# Learned estimates of DFT results for known or invented materials

Calculations on crystalline Nb3HfC4 on amorphous Al2O3 with ML-r2SCAN (remark: a learned potential made the glass; this method failed a lab check) yield an effective work function of 3.99 eV.
Calculations on NaLiY2Hf4O12 (C2/c, no. 15) with ML-HSE06 yield an estimated bandgap of 6.01 eV.